Values estimated by a neural network for known or invented materials

## Pd2AuAl (I4/mmm), (213) surface
ML-r²SCAN results
work function: 4.70 eV